formula & symmetry & functional & electron band mass [m0] \\
\hline
orthorhombic LaIn(PO4)2 & Immm & ML-r²SCAN & 0.6 \\